BaYMg5Zn2Ga [Pmma] by ML-DFT-r2SCAN -> smallest intraband plasma frequency 2.2 eV
LaYbZr₆C₅N₄ [R3m] by ML-DFT-r2SCAN -> smallest intraband plasma frequency 1.2 eV
Mn8Te3Rh [I4/mmm] by ML-DFT-r2SCAN -> smallest intraband plasma frequency 1.0 eV
Y₁₂Cu₅In [Immm] by ML-DFT-r2SCAN -> smallest intraband plasma frequency 1.4 eV
HoAgSn [P6₃mc] by ML-DFT-r2SCAN -> smallest intraband plasma frequency 1.4 eV
Sc₅Mo₃O [I4/mcm] by ML-DFT-r2SCAN -> smallest intraband plasma frequency 1.8 eV
Sr₂PdP₃ [Fmmm] by ML-DFT-r2SCAN -> smallest intraband plasma frequency 1.4 eV
NbFe₂C₂ [C2/c] by ML-DFT-r2SCAN -> smallest intraband plasma frequency 2.0 eV
Mg₈Sc₂Zn₂InAg [P4/mmm] by ML-DFT-r2SCAN -> smallest intraband plasma frequency 3.8 eV
Zr₄C₂BiGa [P-6m2] by ML-DFT-r2SCAN -> smallest intraband plasma frequency 1.9 eV
Ca3ScAl8 [P-4m2] by ML-DFT-r2SCAN -> smallest intraband plasma frequency 3.0 eV
Sr₅AgTe [P2₁/m] by ML-DFT-r2SCAN -> smallest intraband plasma frequency 1.2 eV